Machine-learning estimates, not calculations

According to ML-estimated HSE06, migration of the Ti interstitial in ZrO<sub>2</sub> in P2<sub>1</sub>/c (monoclinic, q = +3) has a migration barrier of 2.43 eV. At the estimated r2SCAN level, Cr migration by the interstitial mechanism in CdTe in F-43m (zinc-blende, charge +1) shows a migration barrier of 0.55 eV. According to surrogate r2SCAN, vanadium migration by the interstitial mechanism in SiC in P63mc (4H, charge 0) has a migration barrier of 2.89 eV. According to ML-predicted HSE06, migration of the Cu interstitial in CaF<sub>2</sub> in Fm-3m (fluorite-type, q = 0) has a migration barrier of 1.13 eV. According to ML-predicted r2SCAN, Ru migration by the interstitial mechanism in BAs in F-43m (zinc-blende, charge 0) has a migration barrier of 1.81 eV. According to surrogate r2SCAN, migration of the W interstitial in GaP in F-43m (zinc-blende, q = +1) has a migration barrier of 1.12 eV. At the estimated HSE06 level, migration of the Ni interstitial in LaAlO<sub>3</sub> in R-3c (rhombohedral, q = 0) shows a migration barrier of 1.16 eV. At the ML-predicted r2SCAN level, Ti migration by the interstitial mechanism in HfSiO4 in I41/amd (zircon-type, charge 0) shows a migration barrier of 0.69 eV. According to ML-estimated r2SCAN, Ge migration by the interstitial mechanism in In2O3 in Ia-3 (bixbyite, charge +4) has a migration barrier of 1.48 eV. At the ML-predicted r2SCAN level, Co migration by the interstitial mechanism in BN in F-43m (zinc-blende, charge +2) shows a migration barrier of 1.48 eV. At the ML-r2SCAN level, migration of the P interstitial in MgO in Fm-3m (rock-salt, q = +5) shows a migration barrier of 3.44 eV. According to estimated r2SCAN, migration of the Ru interstitial in MoS<sub>2</sub> in P6<sub>3</sub>/mmc (bulk 2H, q = 0) has a migration barrier of 1.25 eV. At the ML-HSE06 level, vacancy-assisted diffusion of substitutional Ni on Ga sites in GaSb in F-43m (zinc-blende, q = -2) shows a migration barrier of 1.81 eV. According to ML-estimated HSE06, migration of the Ti interstitial in ZnTe in F-43m (zinc-blende, q = +4) has a migration barrier of 1.62 eV. According to estimated HSE06, migration of the Sb interstitial in Al<sub>2</sub>O<sub>3</sub> in R-3c (corundum, q = +3) has a migration barrier of 3.06 eV. At the estimated HSE06 level, migration of the Mn interstitial in ZnSe in F-43m (zinc-blende, q = +1) shows a migration barrier of 0.5 eV. At the ML-predicted r2SCAN level, vacancy-assisted diffusion of substitutional As on O sites in ZrSiO<sub>4</sub> in I4<sub>1</sub>/amd (zircon-type, q = +1) shows a migration barrier of 2.61 eV. At the surrogate r2SCAN level, migration of the Mn interstitial in YOF in R-3m (rhombohedral, q = +2) shows a migration barrier of 2.04 eV. According to ML-HSE06, migration of the C interstitial in Si<sub>3</sub>N<sub>4</sub> in P6<sub>3</sub>/m (β-phase, q = 0) has a migration barrier of 1.14 eV. According to estimated r2SCAN, migration of the Ta interstitial in BeO in P6<sub>3</sub>mc (wurtzite, q = +5) has a migration barrier of 2.77 eV. At the estimated HSE06 level, vacancy-assisted diffusion of substitutional K on Al sites in AlN in P6<sub>3</sub>mc (wurtzite, q = -5) shows a migration barrier of 2.77 eV. According to estimated HSE06, Fe migration by the interstitial mechanism in Sc2O3 in Ia-3 (bixbyite, charge +2) has a migration barrier of 1.3 eV. At the ML-r2SCAN level, Cd migration by the interstitial mechanism in Si in Fd-3m (diamond-cubic, charge +2) shows a migration barrier of 0.48 eV. According to ML-r2SCAN, vacancy-assisted diffusion of substitutional I on W sites in W in Im-3m (bcc) has a migration barrier of 2.21 eV.